Estimated by a model fitted to DFT

We ran ML-predicted HSE06 on Sn on Zn's site next to interstitial Co in wurtzite ZnO and found that its fixed-charge binding energy for Sn_Zn(+2) + Co_i(+1) → Sn_Zn–Co_i(+3) is -1.12 eV. We ran ML-estimated HSE06 on the 1NN complex of C substituting for Hf with the Br_O substitutional defect in monoclinic HfO2 and found that its neutral binding energy is 3.25 eV. We ran estimated HSE06 on substitutional Ag on the Ga sublattice next to Mg replacing a Ga atom in cubic GaAs and found that its binding energy (positive if they attract) (Ag_Ga(-1) + Mg_Ga(-1) → Ag_Ga–Mg_Ga(-2)) is -0.16 eV. When Sc substituting for La in the first coordination shell of one Be atom in place of a host La atom in rhombohedral LaAlO3 [R-3c] is calculated with surrogate HSE06, the binding energy (positive if they attract) (Be_La(+2) + Sc_La(+1) → Be_La–Sc_La(+3)) is 0.19 eV.